Estimated by a model fitted to DFT

When K on Ga's site next to W on Ga's site in InGaZnO4 (P2/m) (an ordered alloy) is calculated with ML-predicted HSE06 (remark: shallow levels aren't counted), the (2+/1+) thermodynamic transition level above the valence band edge is 0.39 eV.
We ran ML-predicted HSE06 on a vacancy of N next to interstitial Ga in wurtzite GaN (P63mc) (remark: shallow levels aren't counted) and found that its (2+/1+) thermodynamic transition level above the valence band edge is 2.4 eV.
We ran ML-estimated HSE06 on the Hf_Al–Sc_Al complex in sapphire (aluminium oxide) (remark: shallow levels aren't counted) and found that its (0/1-) thermodynamic transition level above the valence band edge is 6.76 eV.
We ran ML-HSE06 on Y on Zr's site next to Zn on Zr's site in monoclinic ZrO2 (P21/c) (remark: shallow levels aren't counted) and found that its (1-/3-) thermodynamic transition level above the valence band edge is 1.67 eV.
When the C_O–Y_Si complex in α-quartz silicon(IV) oxide (#154) is calculated with estimated HSE06 (remark: shallow levels aren't counted), the (3+/1+) thermodynamic transition level above the valence band edge is 1.64 eV.
When the carbon interstitial next to the vanadium interstitial in monoclinic gallia is calculated with surrogate HSE06 (remark: shallow levels aren't counted), the (3+/2+) thermodynamic transition level above the valence band edge is 2.44 eV.
We ran surrogate HSE06 on Cl on O's site next to a vacancy of Sn in rutile SnO2 (P42/mnm) (remark: shallow levels aren't counted) and found that its (2+/1+) thermodynamic transition level above the valence band edge is 0.83 eV.
When Sc on Ti's site next to a vacancy of Ti in anatase TiO2 (I41/amd) is calculated with surrogate HSE06 (remark: shallow levels aren't counted), the (1+/0) thermodynamic transition level above the valence band edge is 0.96 eV.
We ran estimated HSE06 on the B_Al–C_i complex in wurtzite aluminium nitride (remark: shallow levels aren't counted) and found that its (0/1-) thermodynamic transition level above the valence band edge is 3.91 eV.
When the Zn_La–Na_i complex in hexagonal lanthanum(III) oxide (#164) is calculated with ML-HSE06 (remark: shallow levels aren't counted), the (0/2-) thermodynamic transition level above the valence band edge is 4.65 eV.
We ran estimated HSE06 on Sc on Si's site next to interstitial O in beta-Si3N4 (P63/m) (remark: shallow levels aren't counted) and found that its (1+/0) thermodynamic transition level above the valence band edge is 0.24 eV.
When the In_C–P_C complex in 4H-carborundum is calculated with estimated HSE06 (remark: shallow levels aren't counted), the (1+/0) thermodynamic transition level above the valence band edge is 1.31 eV.